These calculated values have been blurred a little, so none is exact.

Modelling S_P at the In0.5Al0.5P/In0.5Ga0.5P(001) interface (1.55×10¹⁴ cm⁻²) with approximate HSE06 hybrid DFT, one finds that the interface segregation energy with respect to a bulk-like site in In0.5Ga0.5P is about -0.04 eV.
Within the approximate r2SCAN meta-GGA approximation, the interface segregation energy with respect to a bulk-like site in GaAs for substitutional Si on the Al or Ga site at the Al0.5Ga0.5As/GaAs(001) heterointerface (1.56×10¹⁴ cm⁻²) takes the value about 0.0 eV.
Approximate r2SCAN meta-GGA interface segregation energy with respect to a bulk-like site in Si0.25Ge0.75 for H as an interstitial at the interface of Ge on Si0.25Ge0.75(001) (1.59×10¹⁴ per cm²) (remark: the alloy is an ordered stand-in): 0.1 eV.
Checked the approximate r2SCAN meta-GGA interface segregation energy with respect to a bulk-like site in AlAs for Fe in place of Al or Ga at the interface of AlAs on GaAs(001) (1.56×10¹⁴ per cm²) and got about 0.0 eV.
Approximate HSE06 hybrid DFT | interfacial Cl_i in Si0.5Ge0.5/Si(110) (1.19×10¹⁴ cm⁻²) (remark: the alloy is an ordered stand-in) | ΔE_seg (bulk Si → interface) | about -0.20 eV
The approximate r2SCAN meta-GGA data give the interface segregation energy with respect to a bulk-like site in GaAs for Bi_As at the AlAs/GaAs(001) interface (1.56×10¹⁴ cm⁻²) as about 0.02 eV.
Note that the approximate HSE06 hybrid DFT ΔE_seg (bulk Ge → interface) for Zn incorporated on Ge or Si sites at the boundary between the Ge layer and the underlying Si(001) (1.69×10¹⁴ cm⁻²) is about 0.14 eV.
Q: What is the approximate HSE06 hybrid DFT ΔE_seg (bulk Ge → interface) for Zn in place of Ge or Si at the interface of Ge on Si0.25Ge0.75(001) (1.59×10¹⁴ per cm²) (remark: the alloy is an ordered stand-in)? A: about 0.1 eV.
For substitutional B on the Ga or In site at the In0.25Ga0.75As/GaAs(001) heterointerface (1.56×10¹⁴ cm⁻²), approximate r2SCAN meta-GGA gives the interface segregation energy with respect to a bulk-like site in In0.25Ga0.75As as about 0.02 eV.
For P incorporated on Ge or Si sites at the boundary between the Ge layer and the underlying Si(111) (1.95×10¹⁴ cm⁻²), the ΔE_seg (bulk Ge → interface) at the approximate HSE06 hybrid DFT level of theory is about -0.34 eV.
This section concerns the Na interstitial at the interface between Ge and the Si(110) substrate (1.59×10¹⁴ cm⁻²), whose ΔE_seg (bulk Ge → interface) in approximate HSE06 hybrid DFT is about -0.03 eV.
System: Se_N at the In0.25Ga0.75N/GaN(0001) interface (0.95×10¹⁴ cm⁻²); functional: approximate r2SCAN meta-GGA; interface segregation energy with respect to a bulk-like site in In0.25Ga0.75N: about -0.17 eV.
